A fitted model's guesses for materials that may not exist

Co(I2H5)2(SO4)2 (P-1, triclinic) by ML-r2SCAN+U+rVV10 => shear modulus 7.7 GPa
Ra2Ta2O7 (C2/m, monoclinic) by ML-DFT-r2SCAN => static permittivity 8.2
PbReO4Cl (Pmn21), (120) surface by ML-DFT-r2SCAN => ionization energy 7.79 eV
Mn9P6S8I12O4 (P21/m, monoclinic) by ML-r2SCAN+U+rVV10 and HSE06 => static permittivity 7.9
In2NbO3 (P-3) by ML-DFT-HSE06 => predicted band gap 0.00 eV
Zn2Ga4Se5S3 (P21) by ML-r2SCAN, averaged at 300 K, over all directions => mean hole mass 1.02 mₑ
3C-SiC(110)/NbN interface by ML-DFT-r2SCAN => interface energy 0.75 J/m²
Au2Al3SeI9 (P-1, triclinic) by ML-DFT-r2SCAN => bulk modulus 8.0 GPa
Zn0.875Mg0.125Se0.9375Te0.0625/GaAs1−xSbx (x = 0.5) heterojunction (substrate: In0.5625Al0.4375P(001)) by ML-HSE06 + spin-orbit coupling (remark: this method failed a lab check) => hole barrier from the first layer into the second -1.45 eV
Ba2AlZn2Ag2Pt2 (R3m, rhombohedral) by ML-DFT-r2SCAN => bulk modulus 57 GPa
Ca4IrAu3 (R-3m, rhombohedral) by ML-DFT-r2SCAN => bulk modulus 63 GPa
Ba2Zn3 (Cmcm, orthorhombic) by ML-DFT-r2SCAN => bulk modulus 22.7 GPa
Ni76Y24 glass (at.%) by ML-DFT-r2SCAN (remark: a learned potential made the glass) => density 7.49 g/cm³
cubic CdS(110)/Zn2V2O7(110) stack by ML-r2SCAN+rVV10 with HSE06 band edges => valence offset (film less substrate) 1.56 eV
TaMn4V15 (P4/mmm) by ML-DFT-r2SCAN => plasma frequency 4.48 eV
AlAs(001)/PtSn4 interface by ML-r2SCAN with HSE06 band edges (remark: this method failed a lab check) => electron barrier 0.90 eV